* PdVIn [#216]: ML-r²SCAN+rVV10 predicted least direct gap 0.50 eV
* Sn3BiZn4 [#47]: ML-r2SCAN meta-GGA reflectance (650 nm) 78.3 %
* Ca8AgMn3 [#166]: ML-r²SCAN+rVV10 elastic constant (C44) 12.7 GPa
* KAg2RhF6 [#148]: ML-r2SCAN meta-GGA mean sound speed 1.74 km/s